Surrogate-model predictions

When Be(0001) bonded to MoB(112) (α-MoB type) is calculated with surrogate r2SCAN+rVV10 (remark: this method has passed no lab check, and failed one on pairs that react), the interfacial cleavage energy is 3.64 J/m2.
When P212121 Ag2SiO3(001) on P-421m AgYTe2(100) is calculated with surrogate r2SCAN+rVV10, the work of separation (WoS) is 1.95 J/m2.
When trigonal MgBr2(0001) covered by tetragonal Fe2B(101) is calculated with surrogate r2SCAN+rVV10 (remark: this method failed a lab check: work of separation), the work of separation (WoS) is 0.23 J/m2.
When cubic Au(111) covered by cubic NdZn(111) is calculated with surrogate r2SCAN+rVV10, the work of separation (WoS) is 2.92 J/m2.
When NiAl(110) on HfSiO4(101) (zircon structure) is calculated with surrogate r2SCAN+rVV10 (remark: this method failed a lab check: a work of adhesion's change between two substrates), the interfacial cleavage energy is 1.19 J/m2.
When tetragonal WSi2(101) covered by orthorhombic BaPd(010) is calculated with surrogate r2SCAN+rVV10, the work of separation (WoS) is 1.68 J/m2.
When tetragonal TeO2(110) covered by orthorhombic Ag3PSe4(010) is calculated with surrogate r2SCAN+rVV10, the work of separation (WoS) is 0.46 J/m2.
We ran surrogate r2SCAN+rVV10 on rhombohedral CuInO2(01-12) covered by cubic Ge(100) and found that its work of separation (WoS) is 1.15 J/m2.
When Fm-3m La(111) on P42/mnm TaO2(100) is calculated with surrogate r2SCAN+rVV10, the work of separation (WoS) is 1.97 J/m2.
When cubic LiI(110) covered by monoclinic TiO(001) is calculated with surrogate r2SCAN+rVV10 (remark: this method failed a lab check: work of separation), the work of separation (WoS) is 0.89 J/m2.
We ran surrogate r2SCAN+rVV10 on cubic NbN(100) covered by hexagonal Mo2GaC(10-10) and found that its work of separation (WoS) is 1.98 J/m2.
When cubic SrTiO3(100) covered by trigonal La2O2Se(01-11) is calculated with surrogate r2SCAN+rVV10, the work of separation (WoS) is 1.32 J/m2.
When R3m MoS2(0001) on Cmc21 Mg2PN3(100) is calculated with surrogate r2SCAN+rVV10, the work of separation (WoS) is 0.47 J/m2.
We ran surrogate r2SCAN+rVV10 on P4/nmm PaAs2(001) on R-3c Zr3O(0001) and found that its work of separation (WoS) is 3.22 J/m2.
When tetragonal CuAlTe2(001) covered by cubic Xe(110) is calculated with surrogate r2SCAN+rVV10, the work of separation (WoS) is 0.17 J/m2.
We ran surrogate r2SCAN+rVV10 on Ru(0001) bonded to AlF3(10−10) (rhombohedral trifluoride type) (remark: this method failed a lab check: a work of adhesion's change between two substrates) and found that its interfacial cleavage energy is 0.59 J/m2.